# Neural-network predictions for possibly hypothetical materials (not calculations)

ML-r²SCAN+rVV10 run on film of C49 ZrSi₂(021) on body-centered cubic Mo(110) finished: contact potential = 0.2 eV
ML-r²SCAN+rVV10 run on film of body-centered cubic Na(100) on cubic TiRu(110) finished: contact potential = -2.0 eV
ML-r²SCAN+rVV10 run on film of orthorhombic ZrGe₂(010) on CrSi2-type NbGe₂(10-10), lattice match 2 finished: contact potential = 0.1 eV
ML-r²SCAN+rVV10 run on film of rhombohedral Y₂C(0001) on rhombohedral Bi₃Se₄(0001) finished: contact potential = -0.9 eV
ML-r²SCAN+rVV10 run on film of orthorhombic Ni₃B(011) on fcc Ni(111), lattice match 4 finished: contact potential = -0.1 eV
ML-r²SCAN+rVV10 run on film of B32 LiGa(110) on C15 PrPt₂(110) finished: contact potential = 0.4 eV
ML-r²SCAN+rVV10 run on film of cubic ZrC(100) on CsCl-type TbMg(111) finished: contact potential = 1.2 eV
ML-r²SCAN+rVV10 run on Im-3m Li(110) on Pm-3m HoTl(100) finished: contact potential = -0.5 eV